Note: every value here is a machine-learned estimate of the named method's result; none was calculated or measured. Some random noise has been added.

The value we adopt for the ML-HSE06 pair dissociation energy (energy needed to split the neutral pair into isolated neutral defects) of W substituting for Ce with interstitial Sc as its nearest neighbour in CeO2 (Fm-3m) is 1.1 eV.
The ML-HSE06 number for the binding energy (neutral pair relative to its separate neutral parts, positive if bound) of C at a site normally held by Si adjacent to C on the O sublattice in HfSiO4 (I41/amd) is about 1.4 eV.
For the binding energy (drop in energy from two distant neutral defects to one neutral pair) of a pair of adjacent defects in monolayer MoTe2 comprising Bi on the Te sublattice and Bi on the Mo sublattice, ML-HSE06 yields 1.1 eV.
Next is the Cl-on-Se substitution and the B adatom side by side in monolayer MoSe2, where ML-HSE06 puts the complex binding energy (sum of the two neutral formation energies minus that of the neutral pair) at about 2.7 eV.
